Q: What does ML-HSE06 give for a B$_{Se}$ center in CsPbBSe$_{3}$ (space group P2$_{1}$3) (remark: further charges may be stable)?
A: The ε(+/0) − E$_{v}$ is 1.2 eV.

Task: estimate the ML-r²SCAN result for the (Ra_Zn + Zn_Ra) defect complex in RaZn$_{3}$O$_{4}$ (space group P2/c) (charge: 0).
Answer: site-exchange energy for two neighboring atoms 2.8 eV

Task: estimate the ML-r²SCAN result for amorphous SiYON (32.6 at.% Si, 5.7 at.% Y, 37.6 at.% O and 24.1 at.% N) (remark: a learned potential made the glass).
Answer: dielectric constant κ (static) 8

Q: What does ML-r²SCAN give for a largely disordered Zn electrode on a-HfO$_{2}$, with 7 O/nm² at the interface (remark: a learned potential made the glass; this method failed a lab check)?
A: The gate electrode EWF is 4.3 eV.

Q: What does ML-r2SCAN+rVV10 give for SrCaIrSi (space group R3m)?
A: The elastic shear modulus is 13 GPa.

Task: estimate the ML-HSE06+SOC result for the Ge$_{1-x}$Sn$_{x}$ (x = 0.0625)/In$_{0.125}$Al$_{0.1875}$Ga$_{0.6875}$As$_{0.75}$Sb$_{0.25}$ heterojunction, (110) orientation, at the in-plane lattice constant of InP (remark: this method failed a lab check).
Answer: conduction band offset (second layer relative to the first layer) 0.4 eV

Q: What does ML-r²SCAN give for Ac7BiO8F8 (space group P4mm)?
A: The predicted electronic band gap is 3.6 eV.

Task: estimate the ML-r²SCAN result for a (210)-oriented Pa$_{2}$Mg surface (space group Pnma).
Answer: WF 3.7 eV